Predictions of a model fitted to DFT for known or invented materials (not simulated directly)

When a-WSi (atomic ratio W:Si = 42:58, mass density 2.384 g cm⁻³) is calculated with ML-DFT-r2SCAN (remark: a learned potential made the glass), the static dielectric constant is 18.2.